amorphous silicon yttrium boron oxynitride (Si0.84Y0.08B0.08O0.245N1.117) by ML-r2SCAN with HSE06's shift (remark: a learned potential made the glass; this method failed a lab check) => estimated optical band gap E_g from the Tauc plot 4.4 eV
CuFe3(AsO4)4 (Pm) by ML-r2SCAN+U => B_0 57 GPa
BN (P63/mmc), aluminum on the nitrogen site by ML-HSE06 (remark: further charges may be stable) => charge-state transition level (1+/0) referenced to the VBM 2.6 eV
MgRuSn2 (Fm-3m) by ML-r2SCAN => formation energy from the elements 0.0 eV per atom
La0.5Y0.5Al0.25Sc0.75O3/CaTi0.5Zr0.5O3 heterojunction on a (001) NaTaO3 substrate by an ML model of a dielectric-dependent hybrid with spin–orbit coupling (remark: this method failed a lab check) => CBO (second layer relative to the first layer) -1.9 eV
Sc2S3 (C2/m), vanadium on the scandium site by ML-HSE06 (remark: further charges may be stable) => charge-state transition level (1+/0) referenced to the VBM 0.2 eV
Fe6ZrO8 (Fm-3m), (110) face by ML-r2SCAN => E_surf 0.9 J/m²
In0.75Ga0.25P/In0.3125Al0.6875As0.9375P0.0625 on InP(110) by ML-HSE06 with spin–orbit coupling (remark: this method failed a lab check) => CBO (second layer relative to the first layer) 0.5 eV